These notes report only estimates from a machine-learned model of what the named methods would give, not calculations or measurements. Some random noise has been added.

The ML-estimated DFT-r2SCAN best-site segregation energy (interface minus semiconductor interior) for phosphorus on the Si sublattice at the interface of FeB4 on Si(110) (remark: an idealized interface) is about -1.15 eV.
With ML-estimated DFT-HSE06, the interstitial trapping energy (energy before capture minus energy after, neutral charge states throughout) for the Pt_i defect bound to a monovacancy with four Zn substituted in its first shell in Ge (germanium) is about 2.2 eV.
System: the oxygen-fluorine pair (O(Ge)–F(i)) in zinc-blende SiGe (alloy in an ordered configuration); functional: ML-estimated DFT-HSE06; binding energy (positive if they attract) (between neutral defects): 2.2 eV.
The short answer is that the ML-estimated DFT-HSE06 binding energy (positive if bound) for neutral defects for a manganese–platinum defect pair (Mn_i–Pt_Ge) in diamond-cubic germanium is about 1.73 eV.
For the Na/Ge(110) heterointerface hosting an extra copper atom between lattice sites (remark: an idealized interface), the ML-estimated DFT-r2SCAN segregation energy per dopant atom is about -0.7 eV.
Density functional theory with ML-estimated DFT-r2SCAN puts the interfacial dopant segregation energy for the Mo_i defect at the Si(100) face beneath a layer of YPt2 (remark: an idealized interface) at about -2.2 eV.
The ML-estimated DFT-HSE06 number for the complex binding energy for neutral defects (energy cost of separating the pair) of Zn on Si's site next to interstitial Ru in zinc-blende SiGe (F-43m, an ordered alloy) is about 1.7 eV.
In the ML-estimated r2SCAN+rVV10 description of a film of Cr(110) on β-silicon nitride-type Si3N4(10-10) with 0.44 ML of oxygen at the interface (remark: this method failed its lab check), the relaxed work of adhesion is 1.79 J m⁻².
Estimated energy of segregation (dopant at the optimal interface site minus dopant in the semiconductor) for interstitial gold in the interfacial region of ZrOs/Si(100) (remark: an idealized interface) (ML-estimated DFT-r2SCAN): -2.5 eV.
The entry for the CP2V cluster in α-germanium (remark: all defects neutral) records the ML-estimated DFT-HSE06 cumulative binding energy as 2.99 eV.
